* BL CaSe: ML-r2SCAN+rVV10 (remark: this method failed a lab check) separation energy per unit area 0.304 J m-2
* BL ScCl3: ML-r2SCAN+rVV10 (remark: this method failed a lab check) separation energy per unit area 0.162 J m-2
* BL TaSe2I2: ML-r2SCAN+rVV10 (remark: this method failed a lab check) separation energy per unit area 0.233 J m-2
* BL SbRuTe4: ML-r2SCAN+rVV10 (remark: this method failed a lab check) separation energy per unit area 0.482 J m-2
* BL CuC2Se2O6F6: ML-r2SCAN+rVV10 (remark: this method failed a lab check) separation energy per unit area 0.202 J m-2
* BL Ge2PdS6: ML-r2SCAN+rVV10 (remark: this method failed a lab check) separation energy per unit area 0.279 J m-2
* BL YOBr: ML-r2SCAN+rVV10 (remark: this method failed a lab check) separation energy per unit area 0.242 J m-2
* BL NbNi2Se3: ML-r2SCAN+rVV10 (remark: this method failed a lab check) separation energy per unit area 0.350 J m-2
* BL CaPSe3: ML-r2SCAN+rVV10 (remark: this method failed a lab check) separation energy per unit area 0.215 J m-2
* BL WAsS4: ML-r2SCAN+rVV10 (remark: this method failed a lab check) separation energy per unit area 0.306 J m-2
* BL MnSb2F12: ML-r2SCAN+rVV10 (remark: this method failed a lab check) separation energy per unit area 0.279 J m-2
* bilayer SnI2: ML-r2SCAN+rVV10 (remark: this method failed a lab check) separation energy per unit area 0.186 J m-2